Values estimated by a neural network (not simulated directly).

Compound  Method  Remark  avg. CN of cations
a-Zn–W–Si–Sn–O (10.1 at.% Zn, 8.8 at.% W, 8.1 at.% Si, 6.8 at.% Sn and 66.2 at.% O)  ML-r2SCAN+rVV10  a learned potential made the glass  4.7
amorphous Si53Mg47 oxynitride with 39% N  ML-r2SCAN+rVV10  a learned potential made the glass  4.3
a-Zr–Sc–Y–O (19.8 at.% Zr, 12.3 at.% Sc, 4 at.% Y and 64 at.% O)  ML-r2SCAN+rVV10  a learned potential made the glass  6.3
amorphous Pd48Ba37B15 oxynitride with 25% N  ML-r2SCAN+rVV10  a learned potential made the glass  5.1